Machine-learning estimates, not calculations

KCl(110) on a FeSe2(101) substrate by ML-estimated r2SCAN+rVV10 => work of separation 0.32 J/m²
Ag2SeO4(001) on a B6P(0001) substrate by ML-estimated r2SCAN+rVV10 => work of separation 4.11 J/m²
C2/c Cu6Sn5(100) on Fm-3m KI(110) by ML-estimated r2SCAN+rVV10 (remark: this method failed a lab check: work of separation) => work of separation 0.48 J/m²
I-42d CuAlS2(101) on P42/mnm SnO2(100) by ML-estimated r2SCAN+rVV10 => work of separation 1.33 J/m²
MgAg(100) on an YSi(111) substrate by ML-estimated r2SCAN+rVV10 => work of separation 1.73 J/m²
MoP(10-11) on a MgBr2(0001) substrate by ML-estimated r2SCAN+rVV10 (remark: this method failed a lab check: work of separation) => work of separation 0.4 J/m²
MnPt(101) on a Nb2GaC(0001) substrate by ML-estimated r2SCAN+rVV10 => work of separation 4.51 J/m²
TaB2(10-12) on a PmPo(100) substrate by ML-estimated r2SCAN+rVV10 => work of separation 2.27 J/m²
Ni3Se2(01-12) on a hexagonal Co(0001) substrate by ML-estimated r2SCAN+rVV10 => work of separation 2.06 J/m²
CaF2(110) on a NdAlO3(10-11) substrate by ML-estimated r2SCAN+rVV10 => work of separation 1.14 J/m²
Cu3Sn(100) on a hexagonal Co(0001) substrate by ML-estimated r2SCAN+rVV10 => work of separation 3 J/m²
CoGa3(001) on a MnO(100) substrate by ML-estimated r2SCAN+rVV10 (remark: this method failed a lab check: work of separation) => work of separation 1.48 J/m²
Ra(110) on an IrAs3(110) substrate by ML-estimated r2SCAN+rVV10 (remark: this method failed a lab check: work of separation) => work of separation 2 J/m²
Nb3Sn(100) on a PtIn2(111) substrate by ML-estimated r2SCAN+rVV10 => work of separation 2.59 J/m²
Tm(0001) on an AlB2-type YSi2(11-20) substrate by ML-estimated r2SCAN+rVV10 => work of separation 2.57 J/m²
Cmc21 Si2N2O(100) on R-3c ScBO3(10-11) by ML-estimated r2SCAN+rVV10 => work of separation 2.75 J/m²
Cd(0001) on a NdAlO3(10-11) substrate by ML-estimated r2SCAN+rVV10 (remark: this method failed a lab check: work of separation) => work of separation 0.61 J/m²
CoPt(001) on a NbGe2(10-11) substrate by ML-estimated r2SCAN+rVV10 => work of separation 3.87 J/m²
Fm-3m CaF2(111) on Fm-3m RbF(100) by ML-estimated r2SCAN+rVV10 => work of separation 0.26 J/m²
Pd(100) on a K3Bi(10-10) substrate by ML-estimated r2SCAN+rVV10 (remark: this method failed a lab check: work of separation) => work of separation 1.43 J/m²
F-43m TbNiSb(110) on R-3m KBiS2(10-14) by ML-estimated r2SCAN+rVV10 => work of separation 1.07 J/m²
fcc Co(100) on a CaTi2O4(010) substrate by ML-estimated r2SCAN+rVV10 => work of separation 2.75 J/m²
TaSe3(001) on a K2PtS2(001) substrate by ML-estimated r2SCAN+rVV10 (remark: this method failed a lab check: work of separation) => work of separation 0.45 J/m²
NiB(111) on an Y2C(10-14) substrate by ML-estimated r2SCAN+rVV10 => work of separation 3.33 J/m²
Er(0001) on a SbI3(0001) substrate by ML-estimated r2SCAN+rVV10 (remark: this method failed a lab check: work of separation) => work of separation 2.08 J/m²
rhombohedral CuAlO2(01-12) on an ilmenite-type CaSnO3(01-12) substrate by ML-estimated r2SCAN+rVV10 => work of separation 1.28 J/m²
RbCl(100) on a ZnF2(100) substrate by ML-estimated r2SCAN+rVV10 => work of separation 0.48 J/m²
Sr2Nb5O9(001) on a KErS2(0001) substrate by ML-estimated r2SCAN+rVV10 (remark: this method failed a lab check: work of separation) => work of separation 0.45 J/m²
V3S(110) on a La2SiO5(010) substrate by ML-estimated r2SCAN+rVV10 (remark: this method failed a lab check: work of separation) => work of separation 1.46 J/m²
CoGe(110) on a PdTe(10-10) substrate by ML-estimated r2SCAN+rVV10 => work of separation 1.89 J/m²
FeNi(100) on a MoGe2(001) substrate by ML-estimated r2SCAN+rVV10 => work of separation 3.65 J/m²
TiB2(10-11) on an InGaAs2(112) [zincblende (110)] substrate by ML-estimated r2SCAN+rVV10 (remark: this method failed a lab check: work of separation) => work of separation 1.67 J/m²